Machine-learning estimates, not calculations

hexagonal SrAg<sub>5</sub>(0001) with a monoclinic CuAl(001) overlayer | ML-predicted r2SCAN+rVV10 | work of separation 2.19 J/m²
P4/mbm Nb3B2(100) on P42/mnm IrO2(110) | ML-predicted r2SCAN+rVV10 | work of separation 5.19 J/m²
NaCl-type InTe(100) with a cubic CoAl(110) overlayer | ML-predicted r2SCAN+rVV10 | work of separation 1.45 J/m²
hexagonal Hf(10-11) with a rhombohedral Sb(0001) overlayer | ML-predicted r2SCAN+rVV10 | work of separation 1.93 J/m²
cubic Laves phase YRh<sub>2</sub>(111) with a cubic Fe<sub>4</sub>N(100) overlayer | ML-predicted r2SCAN+rVV10 | work of separation 3.48 J/m²
hexagonal Ru(0001) with a cubic LuMg(111) overlayer | ML-predicted r2SCAN+rVV10 | work of separation 3.69 J/m²
orthorhombic RbO(011) with an orthorhombic BaPd(111) overlayer | ML-predicted r2SCAN+rVV10 (remark: this method failed a lab check: work of separation) | work of separation 0.35 J/m²
cubic GaSb(110) with a rhombohedral PdCoO<sub>2</sub>(01-15) overlayer | ML-predicted r2SCAN+rVV10 (remark: this method failed a lab check: work of separation) | work of separation 1.81 J/m²
orthorhombic KO(010) with a cubic CaS(100) overlayer | ML-predicted r2SCAN+rVV10 | work of separation 0.44 J/m²
orthorhombic Ca<sub>3</sub>GeO(110) with a hexagonal MoSe<sub>2</sub>(0001) overlayer | ML-predicted r2SCAN+rVV10 | work of separation 0.71 J/m²
cubic LiBr(100) with a β-BaCu<sub>4</sub>S<sub>3</sub>(010) overlayer | ML-predicted r2SCAN+rVV10 | work of separation 0.38 J/m²
orthorhombic AlTaO<sub>4</sub>(010) with a tetragonal TaO<sub>2</sub>(100) overlayer | ML-predicted r2SCAN+rVV10 (remark: this method failed a lab check: work of separation) | work of separation 1.69 J/m²
P63/mmc Mg(10-11) on I-42d AgAlSe2(101) | ML-predicted r2SCAN+rVV10 (remark: this method failed a lab check: work of separation) | work of separation 1.17 J/m²
cubic ScB<sub>12</sub>(100) with a tetragonal MnIr(110) overlayer | ML-predicted r2SCAN+rVV10 | work of separation 4.69 J/m²
orthorhombic LaRh(010) with a tetragonal V<sub>8</sub>N(100) overlayer | ML-predicted r2SCAN+rVV10 | work of separation 2.91 J/m²
hexagonal WB<sub>2</sub>(0001) with a cubic LaPt<sub>2</sub>(100) overlayer | ML-predicted r2SCAN+rVV10 | work of separation 3.71 J/m²
Tl(0001) deposited on TiAl-terminated Ti<sub>3</sub>AlN(111) | ML-predicted r2SCAN+rVV10 (remark: this method has passed no lab check, and failed one on pairs that react) | work of separation 1.85 J/m²
Pt(111) deposited on TiSi(001) | ML-predicted r2SCAN+rVV10 (remark: this method has passed no lab check, and failed one on pairs that react) | work of separation 4.68 J/m²
bcc Cr(100) with a hexagonal WC(10-10) overlayer | ML-predicted r2SCAN+rVV10 | work of separation 4.72 J/m²
Pb(111) on PtCoO2(11−20) (delafossite structure) | ML-predicted r2SCAN+rVV10 (remark: this method has passed no lab check, and failed one on pairs that react) | work of separation 1.66 J/m²
cubic NiAl(110) with an orthorhombic HfSi<sub>2</sub>(021) overlayer | ML-predicted r2SCAN+rVV10 | work of separation 2.81 J/m²
cubic MgTe<sub>2</sub>(100) with a hexagonal Nb<sub>3</sub>S<sub>4</sub>(10-10) overlayer | ML-predicted r2SCAN+rVV10 (remark: this method failed a lab check: work of separation) | work of separation 1.23 J/m²
monoclinic LaTaO<sub>4</sub>(100) with a cubic Li<sub>2</sub>Te(110) overlayer | ML-predicted r2SCAN+rVV10 | work of separation 0.75 J/m²
I4/mcm KN3(112) on I-42d ZnCN2(100) | ML-predicted r2SCAN+rVV10 | work of separation 0.56 J/m²
P63/mmc Li3As(0001) on Cmcm Gd3NbO7(100) | ML-predicted r2SCAN+rVV10 | work of separation 1.54 J/m²
hexagonal Na<sub>3</sub>P(0001) with a trigonal BaMg<sub>2</sub>P<sub>2</sub>(0001) overlayer | ML-predicted r2SCAN+rVV10 | work of separation 0.66 J/m²
orthorhombic Sr<sub>2</sub>PdO<sub>3</sub>(001) with a body-centered cubic Li(110) overlayer | ML-predicted r2SCAN+rVV10 (remark: this method failed a lab check: work of separation) | work of separation 1.16 J/m²
rhombohedral MoB<sub>2</sub>(10-14) with a rhombohedral Ti<sub>5</sub>Al<sub>2</sub>C<sub>3</sub>(0001) overlayer | ML-predicted r2SCAN+rVV10 | work of separation 4.78 J/m²
antifluorite Na<sub>2</sub>Te(110) with a cubic MgAg(110) overlayer | ML-predicted r2SCAN+rVV10 (remark: this method failed a lab check: work of separation) | work of separation 0.57 J/m²
Li(110) on Al2O3(01−12) (corundum structure) | ML-predicted r2SCAN+rVV10 (remark: this method failed a lab check: a work of adhesion's change between two substrates) | work of separation 1.22 J/m²
Fm-3m CeO2(111) on C2221 Y3TaO7(110) | ML-predicted r2SCAN+rVV10 | work of separation 2.13 J/m²
Pnma IrGe(001) on Cmcm ZrGe2(010) | ML-predicted r2SCAN+rVV10 | work of separation 2.9 J/m²